Surrogate-model predictions

θ-Al2O3 (C2/m, monoclinic), Nb interstitial migration, 3+ charge state | ML-predicted HSE | migration barrier: 1.64 eV